Estimated by a model fitted to DFT

With ML-estimated r²SCAN+rVV10, we obtain for C40 NbGe2(10-11) on cubic LiCl(100) (remark: this method failed a lab check: work of separation) a W_sep of 0.4 J/m^2.
Calculations on cubic CdS(110) on rhombohedral B6P(10-11) with ML-estimated r²SCAN+rVV10 yield a W_sep of 1.8 J/m^2.
Calculations on hexagonal NbSi2(0001) on hexagonal MoS2(0001) with ML-estimated r²SCAN+rVV10 (remark: this method failed a lab check: work of separation) yield a W_sep of 0.8 J/m^2.
Calculations on hexagonal SrAg5(0001) on tetragonal HfH2(101) with ML-estimated r²SCAN+rVV10 yield a W_sep of 1.9 J/m^2.